At the ML-r²SCAN level, amorphous Si0.7Y0.3O0.96N0.59 (remark: a learned potential made the glass) shows a form. energy of -2.4 eV atom⁻¹.

According to ML-r2SCAN+rVV10, BN(0001) (P63/mmc)/GaAs(110) (F-43m) (remark: this method failed a lab check) has an interfacial work of separation of 0.3 J m-2.

According to ML-r²SCAN, a (102) slab of Sc3AuIn2 (P4/mmm, #123) has a workfunction of 3.8 eV.

According to ML-r2SCAN+U+rVV10, the (10-14) surface of Lu2Mn2O5 (P-3m1) has an ionization potential of 4.2 eV.

At the ML-r2SCAN+rVV10 level, a (100) slab of In3ThTe7 (Imm2, #44) shows an ionization potential of 5.3 eV.

At the ML-r²SCAN level, a neutral Zr vacancy in Zr4MnBi2 (I4/mcm) (Zr-rich) shows a defect formation enthalpy ΔH_f of 2.2 eV.

At the ML-r²SCAN level, Y4Fe3Rh (Pmmm) shows an estimated band gap E_g of 0.0 eV.

According to ML-r2SCAN+rVV10 with HSE06 band edges, Ca2SiO4(010) (Pnma) on ZnSnF6(01-12) (R-3) has a valence band lineup (Ca2SiO4 measured from ZnSnF6) of 2.9 eV.

According to ML-HSE06, Mg3Ga2AgIrO9 (P-31c, #163) has an estimated band gap E_g of 0.7 eV.

At the ML-r2SCAN+rVV10 level, a Ru(10-11) contact to 1L-GaSe shows a W_ad (unrelaxed) of 1.2 J m-2.

At the ML-r2SCAN+rVV10 level, a (041) slab of La3Cu2Ag3 (Cmcm, #63) shows a workfunction of 3.0 eV.

According to ML-r2SCAN+rVV10, amorphous SrO–B2O3–ZrO2 (58.5 mol% SrO, 17 mol% B2O3, 24.6 mol% ZrO2) (remark: a learned potential made the glass) has an energy of formation from the elements of -3.2 eV atom⁻¹.